# Output of a DFT surrogate (not calculations)

[ML-r2SCAN with HSE06 band edges] Ge7Si9 [#6], indium incorporated on the germanium sublattice (In_{Ge}), in the growth that favours it most (remark: further charges may be stable): midgap formation energy = 0.83 eV
[ML-HSE06] bismuth magnesium titanate [#3], (101) surface plane, from the bulk band edges: valence band maximum below the vacuum level = 6.48 eV